Formula	Space group	Functional	Hole-polaron binding energy Eb [meV]
TbNdSeO2	C2/c	ML-r2SCAN	106